Estimates, from a fitted model

# ML-estimated refractive index n; ML-estimated Debye θ [K]
BaO4Tm2: 2.0, 376
Dy0.25Gd1.75O3: 2.0, 380
H2PS6Tb3: 2.5, 278